Estimates, from a fitted model

# ML-estimated formation enthalpy [eV/atom]; ML-estimated hardness [GPa]; ML-estimated volume per atom [Å³ per atom]; ML-estimated shear modulus [gigapascals]
potassium carbide (K2C3), 0.04 1.68 22 9
K2Si6O13, -3.05 8.6 12.8 52
Zr3O3Sb2, -2.42 5.9 17.5 45
KSr, 0.01 0.218 64 2.4
NaBrF6, -1.42 1.20 14.6 10
Mo2CCl8, -0.90 1.98 25 8
gadolinium tin sulfide (Gd2Sn2S7), -1.35 3.11 22 33
SrErO(AsO4), -2.94 5.5 13.9 49
zirconium bromide (ZrBr4), -1.58 0.73 33 6.2
Rh2SeO6, -0.86 10.8 10.8 68
rubidium mercury platinum chloride (Rb3HgPtCl9), -1.39 0.92 28 8.0
tungsten oxide (W3O10), -2.14 8.5 13.7 80
SrMg(CO3)2, -2.43 3.76 11.3 40
GaW3, -0.03 11.3 15.3 150
ZnGeO3, -1.94 9.8 10.1 64
Be1.96Sr0.04O0.914, -1.87 13.7 8.0 100